Machine-learning estimates, not calculations

According to surrogate r2SCAN+rVV10, the Co2Si-type Ni<sub>2</sub>Si(101)–Ag(001) interface (remark: this method has passed no lab check, and failed one on pairs that react) has a work of separation W<sub>sep</sub> of 2.5 J m⁻².
According to surrogate r2SCAN+rVV10, B20 PdGa(110) with a cubic V<sub>3</sub>Si(110) overlayer has a work of separation W<sub>sep</sub> of 4.7 J m⁻².
At the surrogate r2SCAN+rVV10 level, cubic YH<sub>2</sub>(110) with a fcc Cu(100) overlayer shows a work of separation W<sub>sep</sub> of 1.9 J m⁻².
According to surrogate r2SCAN+rVV10, Pm-3n V3Ge(100) on Cmcm TiSi2(010) has a work of separation W<sub>sep</sub> of 3.7 J m⁻².